Machine-learning estimates, not calculations

ML-predicted r2SCAN+rVV10 run on Fm-3m Al(110) on Pa-3 CuS2(100) finished: ideal work of separation = 1.62 J/m²